# Values estimated by a neural network (not simulated directly)

- Ba₃Bi₂CoO₉ (P3̄m1, no. 164): ML-r2SCAN ε_2 at 1.25 eV excluding the intraband (Drude) term 4.7
- RbNaPb₂Bi₂ (Imm2, no. 44): ML-r²SCAN+rVV10 ε_2 at 1.25 eV excluding the intraband (Drude) term 32
- Zn(O₂)F₅ (Immm, no. 71): ML-r²SCAN+rVV10 ε_2 at 1.25 eV excluding the intraband (Drude) term 0.7
- Ba₆Zn₁₂CuPd₂Au₉ (P4̄m2, no. 115): ML-r2SCAN ε_2 at 1.25 eV excluding the intraband (Drude) term 27